Machine-learning estimates, not calculations

{"compound": "hexagonal Pt₂Si₃ (0001) with an orthorhombic Pt₃Ge₂ (100) overlayer", "method": "ML-r²SCAN+rVV10", "ideal work of separation [J/m^2]": 3.1}
{"compound": "C2/c Cu6Sn5(001) on Pbcn Rh2O3(010)", "method": "ML-r²SCAN+rVV10", "remark": "this method failed a lab check: work of separation", "ideal work of separation [J/m^2]": 2.2}
{"compound": "tetragonal SrGa₄ (112) with a tantalum nitride (112̄0) (P6̄2m) overlayer", "method": "ML-r²SCAN+rVV10", "ideal work of separation [J/m^2]": 1.6}
{"compound": "cubic sodium (110) with a cubic TiRu (110) overlayer", "method": "ML-r²SCAN+rVV10", "ideal work of separation [J/m^2]": 1.5}
{"compound": "cubic cadmium telluride (110) with a cubic ruthenium ditelluride (110) overlayer", "method": "ML-r²SCAN+rVV10", "ideal work of separation [J/m^2]": 0.8}
{"compound": "cubic cesium (100) with a cubic iron (110) overlayer", "method": "ML-r²SCAN+rVV10", "ideal work of separation [J/m^2]": 0.8}
{"compound": "P6/mmm HfB2(0001) on P-421m BaTe3(101)", "method": "ML-r²SCAN+rVV10", "remark": "this method failed a lab check: work of separation", "ideal work of separation [J/m^2]": 3}
{"compound": "CuZn(110) on SnO2(100) (rutile structure)", "method": "ML-r²SCAN+rVV10", "remark": "this method failed a lab check: a work of adhesion's change between two substrates", "ideal work of separation [J/m^2]": 1.2}
{"compound": "P31c Ge3N4(10-10) on Fm-3m Rb2Se(110)", "method": "ML-r²SCAN+rVV10", "ideal work of separation [J/m^2]": 1.8}
{"compound": "trigonal barium magnesium niobate (101̄2) with a cubic sodium (100) overlayer", "method": "ML-r²SCAN+rVV10", "remark": "this method failed a lab check: work of separation", "ideal work of separation [J/m^2]": 0.7}
{"compound": "orthorhombic calcium titanate (100) with an orthorhombic Na₂PtO₂ (011) overlayer", "method": "ML-r²SCAN+rVV10", "ideal work of separation [J/m^2]": 1}
{"compound": "CuZn (110) deposited on MgB-ended magnesium diboride (101̄4)", "method": "ML-r²SCAN+rVV10", "remark": "this method has passed no lab check, and failed one on pairs that react", "ideal work of separation [J/m^2]": 2.2}
{"compound": "orthorhombic Cu₃Al (100) with a cubic gold (111) overlayer", "method": "ML-r²SCAN+rVV10", "ideal work of separation [J/m^2]": 2.9}
{"compound": "Ba(110) on In2O3(01−12) (corundum structure)", "method": "ML-r²SCAN+rVV10", "remark": "this method failed a lab check: a work of adhesion's change between two substrates", "ideal work of separation [J/m^2]": 2.6}
{"compound": "P42/nmc Nb4O5(201) on F-43m BeS(111)B", "method": "ML-r²SCAN+rVV10", "remark": "this method failed a lab check: work of separation", "ideal work of separation [J/m^2]": 1.8}
{"compound": "I41/amd Sn(110) on R-3m Bi2Te2S(0001)", "method": "ML-r²SCAN+rVV10", "remark": "this method failed a lab check: work of separation", "ideal work of separation [J/m^2]": 0.3}
{"compound": "orthorhombic lanthanum borate (011) with a cubic ScPd₃ (111) overlayer", "method": "ML-r²SCAN+rVV10", "remark": "this method failed a lab check: work of separation", "ideal work of separation [J/m^2]": 1.5}
{"compound": "tetragonal TaRu (110) with an orthorhombic tantalum monoboride (010) overlayer", "method": "ML-r²SCAN+rVV10", "ideal work of separation [J/m^2]": 5.8}
{"compound": "R-3 Ba2BiSbO6(11-20) on P-62m SrAs(10-10)", "method": "ML-r²SCAN+rVV10", "ideal work of separation [J/m^2]": 1.4}
{"compound": "aluminum (111) deposited on rock salt-type tantalum nitride (001)", "method": "ML-r²SCAN+rVV10", "remark": "this method has passed no lab check, and failed one on pairs that react", "ideal work of separation [J/m^2]": 2.1}
{"compound": "osmium (0001) deposited on lithium phosphate (010)", "method": "ML-r²SCAN+rVV10", "remark": "this method failed a lab check: a work of adhesion's change between two substrates", "ideal work of separation [J/m^2]": 0.8}
{"compound": "hexagonal cadmium bromide (0001) [4H polytype] with an orthorhombic calcium sulfate (100) overlayer", "method": "ML-r²SCAN+rVV10", "ideal work of separation [J/m^2]": 0.2}
{"compound": "orthorhombic iron diarsenide (101) with a cubic Ir₃Ge₇ (100) overlayer", "method": "ML-r²SCAN+rVV10", "remark": "this method failed a lab check: work of separation", "ideal work of separation [J/m^2]": 2.2}
{"compound": "cubic copper (110) with a tetragonal Ta₅Ge₃ (101) overlayer", "method": "ML-r²SCAN+rVV10", "ideal work of separation [J/m^2]": 3.2}
{"compound": "cubic Cu₃Au (111) with a cubic HfRu (110) overlayer", "method": "ML-r²SCAN+rVV10", "ideal work of separation [J/m^2]": 3.8}
{"compound": "Pm-3m TbMg(110) on P4/nmm BiOF(001)", "method": "ML-r²SCAN+rVV10", "remark": "this method failed a lab check: work of separation", "ideal work of separation [J/m^2]": 2.7}
{"compound": "rhombohedral barium titanate (112̄0) with a trigonal BaMg₂As₂ (0001) overlayer", "method": "ML-r²SCAN+rVV10", "ideal work of separation [J/m^2]": 1}
{"compound": "rhombohedral sodium azide (011̄2) with a cubic SrHg (100) overlayer", "method": "ML-r²SCAN+rVV10", "remark": "this method failed a lab check: work of separation", "ideal work of separation [J/m^2]": 0.6}
{"compound": "P63/mmc Ho(10-11) on P21/c HfO2(10-1)", "method": "ML-r²SCAN+rVV10", "remark": "this method failed a lab check: work of separation", "ideal work of separation [J/m^2]": 2.1}
{"compound": "rhombohedral RbDyO₂ (0001) with a rhombohedral trinickel diselenide (101̄1) overlayer", "method": "ML-r²SCAN+rVV10", "remark": "this method failed a lab check: work of separation", "ideal work of separation [J/m^2]": 0.3}
{"compound": "cubic ThRh₃ (100) with a hexagonal BaAg₅ (101̄0) overlayer", "method": "ML-r²SCAN+rVV10", "ideal work of separation [J/m^2]": 2.7}
{"compound": "CuAu (101) deposited on brookite-type titanium dioxide (001)", "method": "ML-r²SCAN+rVV10", "remark": "this method failed a lab check: a work of adhesion's change between two substrates", "ideal work of separation [J/m^2]": 0.8}